Machine-learning estimates, not calculations

[ML-estimated DFT-r2SCAN] magnesia (MgO), bromine–vacancy pair moving on the oxygen sublattice, charge state -1: migration barrier = 4.93 eV
[ML-estimated DFT-r2SCAN] α-quartz germanium oxide, vanadium hopping between interstitial positions, charge state +5: migration barrier = 0.99 eV
[ML-DFT-r2SCAN] silicon (Si), selenium hopping between interstitial positions, charge state +1: migration barrier = 1.42 eV
[ML-predicted DFT-r2SCAN] bixbyite indium sesquioxide, arsenic–vacancy pair moving on the indium sublattice, charge state -1: migration barrier = 2.41 eV
[ML-DFT-r2SCAN] indium(III) phosphide (InP), ruthenium hopping between interstitial positions, charge state +2: migration barrier = 1.29 eV
[surrogate DFT-r2SCAN] 3C-silicon carbide, arsenic hopping between interstitial positions, charge state -1: migration barrier = 1.89 eV
[ML-estimated DFT-r2SCAN] monoclinic zirconium oxide, gallium–vacancy pair moving on the oxygen sublattice, charge state -1: migration barrier = 2.86 eV
[estimated DFT-HSE06] monoclinic hafnium dioxide, indium hopping between interstitial positions, charge state +3: migration barrier = 2.53 eV
[estimated DFT-r2SCAN] ZrN (Fm-3m), P migration by the vacancy mechanism, rock-salt, on N's site, paired with a vacancy of N: migration barrier = 4.08 eV
[ML-predicted DFT-HSE06] germanium (Ge), iodine hopping between interstitial positions, charge state +1: migration barrier = 1.76 eV
[ML-predicted DFT-r2SCAN] zinc-blende boron arsenide, tantalum hopping between interstitial positions, charge state +3: migration barrier = 2.52 eV
[ML-estimated DFT-HSE06] YF3 (Pnma), Br migration by the vacancy mechanism, orthorhombic, on F's site, paired with a vacancy of F, charge +1: migration barrier = 1.38 eV
[ML-predicted DFT-HSE06] GaAs (F-43m), Ge migration by the interstitial mechanism, zinc-blende, charge -2: migration barrier = 0.99 eV
[ML-estimated DFT-HSE06] θ-aluminium oxide, molybdenum hopping between interstitial positions, charge state +6: migration barrier = 2.41 eV
[ML-DFT-r2SCAN] ordered zinc-blende SiGe, copper hopping between interstitial positions, charge state -1: migration barrier = 0.63 eV
[surrogate DFT-r2SCAN] tetragonal strontium titanium oxide, tellurium–vacancy pair moving on the oxygen sublattice, charge state 0: migration barrier = 2.15 eV
[ML-DFT-HSE06] aluminum arsenide (AlAs), molybdenum hopping between interstitial positions, charge state +1: migration barrier = 1.56 eV
[surrogate DFT-HSE06] zinc(II) selenide (ZnSe), rhenium hopping between interstitial positions, charge state -1: migration barrier = 1.13 eV
[ML-DFT-HSE06] Si2N2O (Cmc21), In migration by the interstitial mechanism, orthorhombic, charge +3: migration barrier = 0.95 eV
[ML-DFT-r2SCAN] ordered crystalline IGZO, cobalt hopping between interstitial positions, charge state 0: migration barrier = 0.36 eV
[ML-predicted DFT-HSE06] zinc telluride (ZnTe), hafnium hopping between interstitial positions, charge state 0: migration barrier = 1.2 eV
[estimated DFT-r2SCAN] diamond-cubic carbon, titanium hopping between interstitial positions, charge state +2: migration barrier = 2.38 eV
[ML-predicted DFT-r2SCAN] orthorhombic nickel monosilicide, boron–vacancy pair moving on the nickel sublattice: migration barrier = 1.91 eV
[estimated DFT-r2SCAN] rhombohedral lanthanum aluminum oxide, gallium hopping between interstitial positions, charge state +3: migration barrier = 0.9 eV